Machine-learning estimates, not calculations

1. zinc-blende GaSb, Si_Ga–V_Ga complex with charge 0: estimated r2SCAN activation energy for migration 1.64 eV
2. GeO2 [P42/mnm], Te_O–V_O pair in charge state 0, rutile: ML-predicted r2SCAN activation energy for migration 4.56 eV
3. HfO2 [P21/c], Mn migration by the interstitial mechanism, monoclinic, charge 0: ML-HSE06 hopping barrier for long-range diffusion 2.44 eV
4. ZnO [P63mc], interstitially diffusing Cu with charge +2, wurtzite: ML-predicted r2SCAN migration energy 0.65 eV
5. bixbyite Sc2O3, vacancy-mediated Fe_Sc (V_Sc partner), q = -4: ML-predicted HSE06 energy barrier for diffusion (excluding formation) 2.23 eV
6. InP, -1 state of mobile interstitial N, zinc-blende: ML-estimated r2SCAN migration enthalpy 1.55 eV
7. SiC [F-43m], migration of interstitial calcium, 3C, charge +2: ML-predicted r2SCAN rate-limiting migration barrier 2.27 eV
8. YOF [R-3m], Zr(Y) diffusing via V(Y) in the -2 charge state, rhombohedral: ML-r2SCAN activation energy for migration 3.26 eV